formula & space group & case & functional & result \\
\hline
Ba2CrGe2O7 & P63, No. 173 & calculated at 300 K & ML-r2SCAN+U & percentage of the inverse lifetime of heat-carrying phonons due to four-phonon collisions 11.0 \\
SOF2 & P21 & - & ML-r2SCAN+rVV10 and r2SCAN & maximum polar-mode LO frequency ωLO 1212 1/cm \\
Sr2HfTi2Sn & P4/mmm & - & ML-r2SCAN & imaginary dielectric function ε2 (interband only) at 1 eV 26.6 \\
Hg4TiPt5 & P4/mmm, No. 123 & - & ML-r2SCAN & volumetric mass density 16.9 g/cm^3 \\
K2SiPoSe6 & Pmn21 & at 300 K & ML-r2SCAN+rVV10 & median speed of heat-carrying phonons 1.25 km/s \\
BCl3 & R-3, No. 148 & (0001) surface plane & ML-r2SCAN+U+rVV10 & directionally averaged tensile surface stress -0.10 N/m \\
Ni7Bi8Sb7PdPt & Cmmm & - & ML-r2SCAN+rVV10 & estimated electronic band gap Eg with SOC included 0.00 eV \\
ScMoS8 & P1, No. 1 & - & ML-r2SCAN+rVV10 & V/N 21.5 Å3/atom \\
BaHgBr4 & P1, No. 1 & - & ML-r2SCAN+rVV10 & energy separation between the two highest valence bands 0.022 eV \\
MnGe2O6 & C2/c & neutral Ge vacancy, Ge-rich & ML-r2SCAN & Δμ_tot 0.02 Bohr magnetons \\
ZrGeTe4 & Cmc21, No. 36 & - & ML-r2SCAN and r2SCAN+rVV10 & ionic part of the relative permittivity 3.20 \\
Zn4B6O12S & I-43m, No. 217 & - & ML-r2SCAN & estimated ∂Eg/∂(ln V) -7.38 eV \\
Li4Hf7MgNi14Ge & P63mc, No. 186 & - & ML-r2SCAN & estimated electronic band gap Eg with SOC included 0.00 eV \\
ordered Sr0.5Ca0.5AsPO6 & P21/m, No. 11 & - & ML-r2SCAN+U shifted to the HSE06 gap & n(589 nm) 1.70 \\
Nb2VNi4IrPt12 & Fmmm, No. 69 & - & ML-r2SCAN & spin polarisation at the Fermi level -18 % \\
Sr4LaZn2Ge4Pd2 & Pm, No. 6 & - & ML-r2SCAN & imaginary dielectric function ε2 (interband only) at 5 eV 6.30 \\